Calculated results with some random noise added

wurtzite GaN, substitutional Li on the Ga site next to Mg substituting for Ga by approximate HSE06 (remark: the host may rearrange around Li_Ga–Mg_Ga(0)) -> binding energy for Li_Ga(0) + Mg_Ga(0) → Li_Ga–Mg_Ga(0) 0.71 eV